Rough figures, taken from calculations and perturbed at random

crystal; case; functional; result
bulk 2H-MoS2; carbon replacing a sulfur atom next to a sulfur vacancy; approximate HSE06; binding energy (positive if they attract) (C_S(0) + v_S(0) → C_S–v_S(0)) 1.55 eV
wurtzite AlN; Mg_Al-V_N complex; approximate HSE06; association energy for Mg_Al(-1) + v_N(-1) → Mg_Al–v_N(-2) 0.17 eV